Predictions of a model fitted to DFT for real and hypothetical materials (not calculations)

With ML-DFT-r2SCAN, we obtain for hexagonal CoGa3GePtSc3 (#174) an imaginary part of the dielectric function at 633 nm of 24. With ML-r2SCAN+rVV10, we obtain for monoclinic MgSbSn (#8) an imaginary part of the dielectric function at 633 nm of 9. Calculations on orthorhombic Cs7Ir9Pd6Te24 (#64) with ML-DFT-r2SCAN yield an imaginary part of the dielectric function at 633 nm of 12. Calculations on tetragonal AgPd12Sn3 (#123) with ML-DFT-r2SCAN yield an imaginary part of the dielectric function at 633 nm of 25. With ML-DFT-r2SCAN, we obtain for tetragonal Al3La4 (#139) an imaginary part of the dielectric function at 633 nm of 26. Calculations on Ag12GaAl3 (P4/mmm) with ML-DFT-r2SCAN yield an imaginary part of the dielectric function at 633 nm of 9. With ML-DFT-r2SCAN, we obtain for tetragonal Ag2InPtSc2Sn2 (#115) an imaginary part of the dielectric function at 633 nm of 20. With ML-DFT-r2SCAN, we obtain for tetragonal NaRuSb2 (#129) an imaginary part of the dielectric function at 633 nm of 14. With ML-DFT-r2SCAN, we obtain for orthorhombic BaGe3Pd2 (#63) an imaginary part of the dielectric function at 633 nm of 17. With ML-DFT-r2SCAN, we obtain for tetragonal Al8Ge10Tc9 (#107) an imaginary part of the dielectric function at 633 nm of 12. With ML-DFT-r2SCAN, we obtain for tetragonal AgLa2Pt9 (#123) an imaginary part of the dielectric function at 633 nm of 24. With ML-DFT-r2SCAN, we obtain for orthorhombic CeIrRh (#74) an imaginary part of the dielectric function at 633 nm of 33.